Estimates for ideal, clean interfaces

crystal	theory	remark	interface separation energy [J/m^2]
A15 Nb3Au(110) on an orthorhombic CuSe2(010) substrate	estimated r2SCAN+rVV10	-	3.91
orthorhombic Pb3O4(110) on a cubic Ge(111) substrate	estimated r2SCAN+rVV10	-	1.06
bct In(001) on a trigonal ZrSe2(0001) substrate	estimated r2SCAN+rVV10	this method failed a lab check: work of separation	0.48
fcc Cu(100) on an orthorhombic InS(100) substrate	estimated r2SCAN+rVV10	this method failed a lab check: work of separation	1.24
trigonal CaSb2O6(10-11) on a cubic ZrO2(110) substrate	estimated r2SCAN+rVV10	-	1.89
orthorhombic Pd3Te2(010) on a face-centered cubic Au(100) substrate	estimated r2SCAN+rVV10	-	1.99
Fm-3m Ni(111) on Pnma Sr2Si(001)	estimated r2SCAN+rVV10	this method failed a lab check: work of separation	2.17
F-43m CdTe(111)B on Fm-3m K2S(111)	estimated r2SCAN+rVV10	-	0.67